Properties predicted by machine learning for materials that may not exist (not first-principles results).

crystal, symmetry, case, functional, remark, result
triclinic Ca2V2O7 (101) on top of 3C-Ag (110), -, -, ML-r2SCAN+rVV10, this method failed a lab check, separation work 0.7 J m-2
Mo3C2, Immm, (0 1 1) surface, ML-r2SCAN+rVV10, -, WF 4.2 eV
Sr2GeO3, P6_3mc, "Ge hopping between interstitial positions, ion charge: 2, path: the easiest", ML-r2SCAN on a learned potential's paths, -, migration barrier 0.5 eV
film of tetragonal Zr3Ge (110) on orthorhombic ZnSiN2 (010), -, -, ML-r2SCAN+rVV10 with HSE06 band edges, this method failed a lab check, electron Schottky barrier 2.1 eV